Estimates, from a fitted model

Columns: ML-estimated elastic constant C11 [GPa]; ML-estimated θ_D [K]; ML-estimated melting point [kelvin]; ML-estimated room-temperature thermal conductivity [W/m·K]
Cs2SeBr6 [Fm-3m], 19 125 903 0.500
SiW3, 547 435 2767 35.0
ordered Al0.5Ga0.5Ni, 190 388 1632 64
Sn0.87Pd3.13, 230 277 1549 33.1
Fe1.15Rh0.85O3, 340 501 1631 9.2
Fe3Nb2, 290 433 1755 7.2
Au0.02Pd0.98, 230 274 1782 67
Sr(HO)2 [P-3m1], 90 335 1007 8.5
K3LiCr2O8, 52 307 989 1.76
NiSb3, 140 239 947 21.3
Ba3Y2Te6, 64 174 1638 0.98
GeAg2N2O8, 67 239 579 0.85
Fe0.8Pd0.2, 200 375 1584 58
RbCaBr3, 39 161 970 0.85
CaFe4H0.8Al7.2, 230 517 1401 12.3
BMnO3, 280 631 1542 10.9
KNaPrNb5O15, 240 448 1627 1.33
Li0.4Rb0.6Cl, 37 211 788 1.04
Fe0.47Ni0.53, 250 434 1685 137
W2O3, 420 414 2006 15.3
Ti3Sb6.22Te0.78, 170 305 1316 2.72
Tb4NiGe, 100 220 1320 1.07
TbAl5Fe, 200 495 1578 21.5
Ba3CoSb2Se9, 57 177 1110 0.55